Estimated by a model fitted to DFT

Within ML-r2SCAN+rVV10, C2/m NbTe2(20-1) on C2/c Nb2O5(100) (remark: this method failed a lab check: work of separation) is found to have a W$_{sep}$ of 0.33 J/m².
I41md NbP(001) on P4/mbm YB4(001) was studied in ML-r2SCAN+rVV10, where its W$_{sep}$ equals 4.22 J/m².
Within ML-r2SCAN+rVV10, a hexagonal Ti$_5$Si$_3$ (0001)/hexagonal ZnS (10-10) [4H polytype] stack (remark: this method failed a lab check: work of separation) is found to have a W$_{sep}$ of 1.78 J/m².
Within ML-r2SCAN+rVV10, a monoclinic TaSe$_3$ (10-2)/Chevrel-phase Mo$_3$Te$_4$ (01-12) stack is found to have a W$_{sep}$ of 0.34 J/m².
I-42m Cu2CdSnTe4(001) on I4/mmm Sr2TiO4(001) was studied in ML-r2SCAN+rVV10, where its W$_{sep}$ equals 0.53 J/m².
Within ML-r2SCAN+rVV10, a hexagonal Mg (10-11)/monoclinic MoO$_2$ (10-1) stack is found to have a W$_{sep}$ of 2.37 J/m².
Within ML-r2SCAN+rVV10, a HfO$_2$ (010) [Pbca]/trirutile Bi$_2$MgO$_6$ (101) stack is found to have a W$_{sep}$ of 2.83 J/m².
Within ML-r2SCAN+rVV10, a cubic Ir (100)/TiO$_2$ (110) [P4$_2$/mnm] stack (remark: this method failed a lab check: work of separation) is found to have a W$_{sep}$ of 1.27 J/m².
a rhombohedral Ni$_3$C (01-12)/hexagonal BaAg$_5$ (0001) stack was studied in ML-r2SCAN+rVV10, where its W$_{sep}$ equals 2.59 J/m².
Within ML-r2SCAN+rVV10, a paraelectric BaAl$_2$O$_4$ (10-10)/tetragonal FeGa$_3$ (111) stack is found to have a W$_{sep}$ of 1.28 J/m².
Within ML-r2SCAN+rVV10, an α-CdP$_2$ (010)/orthorhombic TlF (100) stack is found to have a W$_{sep}$ of 0.33 J/m².
Within ML-r2SCAN+rVV10, a cubic YB$_6$ (110)/orthorhombic LaScO$_3$ (100) stack (remark: this method failed a lab check: work of separation) is found to have a W$_{sep}$ of 2.15 J/m².
Within ML-r2SCAN+rVV10, P-62m Pd2Si(10-10) on Fm-3m NaI(110) (remark: this method failed a lab check: work of separation) is found to have a W$_{sep}$ of 0.71 J/m².
Im-3m Cs(111) on Pm-3m TiRu(110) was studied in ML-r2SCAN+rVV10, where its W$_{sep}$ equals 0.98 J/m².
Within ML-r2SCAN+rVV10, an orthorhombic W$_2$C (010)/C15 ScNi$_2$ (110) stack is found to have a W$_{sep}$ of 4.77 J/m².
Within ML-r2SCAN+rVV10, a tetragonal InBi (102)/cubic ZrIr$_3$ (111) stack is found to have a W$_{sep}$ of 2.47 J/m².
a C15 YRh$_2$ (111)/rhombohedral LaAlO$_3$ (10-11) stack was studied in ML-r2SCAN+rVV10 (remark: this method failed a lab check: work of separation), where its W$_{sep}$ equals 2.19 J/m².
Within ML-r2SCAN+rVV10, a L12 NbIr$_3$ (100)/hexagonal Ti (0001) stack is found to have a W$_{sep}$ of 6.55 J/m².
Within ML-r2SCAN+rVV10, I-4 Ni3P(110) on Pm-3m CsBr(110) (remark: this method failed a lab check: work of separation) is found to have a W$_{sep}$ of 0.53 J/m².
a fcc Cu (110)/NiAs-type RhTe (10-10) stack was studied in ML-r2SCAN+rVV10, where its W$_{sep}$ equals 1.62 J/m².
Within ML-r2SCAN+rVV10, Fm-3m Ni(111) on Fm-3m Li2Se(111) (remark: this method failed a lab check: work of separation) is found to have a W$_{sep}$ of 0.81 J/m².
a tetragonal Cu$_2$HgGeS$_4$ (001)/cubic MnSe (100) stack was studied in ML-r2SCAN+rVV10, where its W$_{sep}$ equals 0.82 J/m².
a cubic Ir (110)/rhombohedral LaCuO$_2$ (01-12) stack was studied in ML-r2SCAN+rVV10 (remark: this method failed a lab check: work of separation), where its W$_{sep}$ equals 1.84 J/m².
a Heusler Co$_2$FeSi (111)/cubic NiAl (110) stack was studied in ML-r2SCAN+rVV10, where its W$_{sep}$ equals 3.83 J/m².